Within ML-r2SCAN+rVV10, amorphous Zn-Ge-In-Sn-O (cation ratio Zn:Ge:In:Sn = 43:23:22:12) (remark: a learned potential made the glass) is found to have an elastic modulus (E) of 96 GPa.

amorphous Hf25.8Zr6.5Al2.1O61.7N3.9 was studied in ML-r2SCAN+rVV10 (remark: a learned potential made the glass), where its elastic modulus (E) equals 152 GPa.

Within ML-r2SCAN+rVV10, amorphous Hf47As18S35 (remark: a learned potential made the glass) is found to have an elastic modulus (E) of 98 GPa.

Within ML-r2SCAN+rVV10, amorphous (Hf0.55Te0.45)O2 (remark: a learned potential made the glass) is found to have an elastic modulus (E) of 79 GPa.

Within ML-r2SCAN+rVV10, amorphous Al-Zn-La-Si-O (cation ratio Al:Zn:La:Si = 43:41:12:4) (remark: a learned potential made the glass) is found to have an elastic modulus (E) of 102 GPa.

amorphous La-Hf-Zr-Te-O (cation ratio La:Hf:Zr:Te = 71:21:5:3) was studied in ML-r2SCAN+rVV10 (remark: a learned potential made the glass), where its elastic modulus (E) equals 89 GPa.

amorphous Hf/Zr-doped Ta2O5 (10 cation % Hf and 9 cation % Zr) was studied in ML-r2SCAN+rVV10 (remark: a learned potential made the glass), where its elastic modulus (E) equals 99 GPa.

Within ML-r2SCAN+rVV10, amorphous B32Ba29Si24Mg15 oxide (remark: a learned potential made the glass) is found to have an elastic modulus (E) of 51.4 GPa.